Surrogate-model predictions for real and hypothetical materials (not simulated directly).

Within ML-r2SCAN+rVV10, Al3LaNa9Te9S2 (P21/c, monoclinic) (remark: without LO-TO splitting) is found to have an ω_max(Γ) of 439 cm-1.